Output of a DFT surrogate for materials that may not exist (not first-principles results):

Calculations on Li31ZnO8TeCl15 (Pm) with ML-r2SCAN yield a predicted band gap of 3.44 eV.

With ML-r2SCAN, we obtain for LiNbOSe (P63mc, no. 186) a predicted band gap of 1.18 eV.